Estimates, from a fitted model

ML-estimated microhardness [GPa]
Ti₁.₄₃Pt₀.₅₇ = 7.4
Cu₂CsOS₆ = 2.27
BiNiBa (space group No. 186) = 2.13
Ru₂P₄Mo = 10.5
TmCoSb2 (space group Cmcm) = 3.37
Ir₂Fe₁₀La = 6.9
Fe₃Ni₀.₁Pt₁.₉ = 3.49
ScSi₂Ru₂ = 9.8
Li₁.₁Pt₀.₈₃Pd₀.₁₃₄₄Zn₀.₀₀₅₆Bi₀.₉₇S₂.₉₆ (space group No. 19) = 1.53
C4Co3Dy4 = 7.6
GaNb2 = 7.8
Ta₀.₆₇W₀.₃₃C = 16.6
erbium disilicide (ErSi₂) = 4.06
cesium tetrathioarsenate (Cs₃AsS₄) = 0.83
Pb₀.₉₈Fe₀.₀₇V₁.₉₃Ti₀.₀₂Ta₀.₀₁O₆ = 3.60
Hf0.3Nb0.7B2 = 23.2